GdMn3 (R-3m), (0001) surface; ML-r²SCAN; electron work function 2.76 eV
FeCo<sub>2</sub>Ni<sub>3</sub>As<sub>3</sub> (iron cobalt nickel arsenide) (#146), (02-21) surface plane; ML-r²SCAN; electron work function 4.67 eV
LaMnC (lanthanum manganese carbide) (#129), (210) surface plane; ML-r²SCAN; electron work function 2.73 eV
AgPd<sub>3</sub>Te<sub>4</sub> (silver palladium telluride) (#84), (110) surface plane; ML-r²SCAN; electron work function 4.96 eV
NiCo<sub>3</sub> intermetallic (#166), (01-18) surface plane; ML-r²SCAN; electron work function 4.78 eV
Ca10Pt7Ge3 (P63/mcm), (0001) surface; ML-r²SCAN; electron work function 2.75 eV
TcVTe<sub>2</sub> (technetium vanadium telluride) (#14), (100) surface plane; ML-r²SCAN; electron work function 4.57 eV
GdNi4In (F-43m), (110) surface; ML-r²SCAN; electron work function 3.89 eV
YRuPO(001) surface (#129); ML-r²SCAN; electron work function 4.20 eV
CrVN<sub>2</sub> (chromium vanadium nitride) (#141), (001) surface plane; ML-r²SCAN; electron work function 3.50 eV
Pr4Ca5C18 (P4/mmm), (110) surface; ML-r²SCAN; electron work function 2.48 eV
Cr<sub>4</sub>Fe<sub>13</sub>Co<sub>2</sub> intermetallic (#146), (12-32) surface plane; ML-r²SCAN; electron work function 4.22 eV